Surrogate-model predictions

ML-r²SCAN+rVV10 run on TiSe (10-10) [P63/mmc]/MgSiAs2 (110) [I-42d] interface (remark: this method failed a lab check: work of separation) finished: work of separation (WoS) = 0.7 J/m2
ML-r²SCAN+rVV10 run on Nb (100) [Im-3m]/V2B3 (010) [Cmcm] interface finished: work of separation (WoS) = 4.9 J/m2
ML-r²SCAN+rVV10 run on Cu6Sn5 (001) [C2/c]/ZrSi2 (021) [Cmcm] interface finished: work of separation (WoS) = 1.9 J/m2
ML-r²SCAN+rVV10 run on LaCu2 (10-10) [P6/mmm]/K (110) [Im-3m] interface finished: work of separation (WoS) = 1 J/m2
ML-r²SCAN+rVV10 run on Al (111) bonded to Mo2N (101) (anti-anatase structure) (remark: this method has passed no lab check, and failed one on pairs that react) finished: interfacial cleavage energy = 3.1 J/m2
ML-r²SCAN+rVV10 run on MgGeN2 (010) [Pna21]/BiGaO3 (001) [Pcca] interface finished: work of separation (WoS) = 1.8 J/m2
ML-r²SCAN+rVV10 run on SrSn (001) [Cmcm]/W (110) [Im-3m] interface finished: work of separation (WoS) = 2.1 J/m2
ML-r²SCAN+rVV10 run on W (100) [Pm-3n]/ZrO2 (100) [P42/nmc] interface (remark: this method failed a lab check: work of separation) finished: work of separation (WoS) = 2.5 J/m2
ML-r²SCAN+rVV10 run on HfB2 (10-11) [P6/mmm]/NbN (100) [Fm-3m] interface finished: work of separation (WoS) = 2.7 J/m2
ML-r²SCAN+rVV10 run on I4/mcm CoSn2(100) on I4/mcm Hf2Ge(112) finished: work of separation (WoS) = 2.9 J/m2
ML-r²SCAN+rVV10 run on ZnSe (110) [F-43m]/Ba3P4 (010) [Fdd2] interface finished: work of separation (WoS) = 0.8 J/m2
ML-r²SCAN+rVV10 run on Pt (110) [Fm-3m]/Si2N2O (110) [Cmc21] interface (remark: this method failed a lab check: work of separation) finished: work of separation (WoS) = 2.1 J/m2
ML-r²SCAN+rVV10 run on In (001) [I4/mmm]/NbAs2 (001) [C2/m] interface finished: work of separation (WoS) = 1.9 J/m2
ML-r²SCAN+rVV10 run on LiTl (100) [Pm-3m]/TiN (100) [Fm-3m] interface finished: work of separation (WoS) = 1.3 J/m2
ML-r²SCAN+rVV10 run on ScAs (100) [Fm-3m]/Y4C5 (010) [Pbam] interface finished: work of separation (WoS) = 1.5 J/m2
ML-r²SCAN+rVV10 run on Fd-3m Bi2Ru2O7(111) on P42/nmc ZrO2(101) (remark: this method failed a lab check: work of separation) finished: work of separation (WoS) = 2.3 J/m2
ML-r²SCAN+rVV10 run on NbPd3 (112) [I4/mmm]/ScRh3 (111) [Pm-3m] interface finished: work of separation (WoS) = 4.6 J/m2
ML-r²SCAN+rVV10 run on Ag (110) [Fm-3m]/C (110) [Fd-3m] interface (remark: this method failed a lab check: work of separation) finished: work of separation (WoS) = 1.6 J/m2
ML-r²SCAN+rVV10 run on F-43m LuNiSb(110) on C2/m Zn2V2O7(110) finished: work of separation (WoS) = 1.5 J/m2
ML-r²SCAN+rVV10 run on Bi2Ru2O7 (100) [Fd-3m]/Mo5Ge3 (100) [I4/mcm] interface finished: work of separation (WoS) = 2.7 J/m2
ML-r²SCAN+rVV10 run on KTaO3 (100) [Pm-3m]/TiO2 (112) [I41/amd] interface finished: work of separation (WoS) = 1.2 J/m2
ML-r²SCAN+rVV10 run on I4/mcm W5Si3(101) on I4/mmm KAgO(101) (remark: this method failed a lab check: work of separation) finished: work of separation (WoS) = 1.9 J/m2
ML-r²SCAN+rVV10 run on Ti3Al (10-10) [P63/mmc]/LiF (100) [Fm-3m] interface (remark: this method failed a lab check: work of separation) finished: work of separation (WoS) = 0.9 J/m2
ML-r²SCAN+rVV10 run on P63/mmc ZrNi3(10-10) on Pm-3m BaZrO3(100) (remark: this method failed a lab check: work of separation) finished: work of separation (WoS) = 2.2 J/m2